A fitted model's guesses for known or invented materials:

At the ML-r2SCAN+rVV10 level, the monolayer SnSe2/Pb(110) interface shows an unrelaxed work of separation W_sep of 0.70 J/m2.
At the ML-r2SCAN+rVV10 level, the monolayer SnSe2/Ru(10-11) interface shows an unrelaxed work of separation W_sep of 6.02 J/m2.
According to ML-r2SCAN+rVV10, monolayer MoSi2N4 on Pt3Sn(111) has an unrelaxed work of separation W_sep of 0.47 J/m2.
At the ML-r2SCAN+rVV10 level, the monolayer Sb2Te3/As(0001) interface shows an unrelaxed work of separation W_sep of 0.29 J/m2.
According to ML-r2SCAN+rVV10, the monolayer PtS2/Mg(0001) interface has an unrelaxed work of separation W_sep of 2.00 J/m2.
At the ML-r2SCAN+rVV10 level, the monolayer arsenene/TaN(110) interface shows an unrelaxed work of separation W_sep of 3.05 J/m2.
At the ML-r2SCAN+rVV10 level, monolayer GaS on Pt(111) shows an unrelaxed work of separation W_sep of 0.82 J/m2.
According to ML-r2SCAN+rVV10, the monolayer PbI2/PdTe2 interface has an unrelaxed work of separation W_sep of 0.20 J/m2.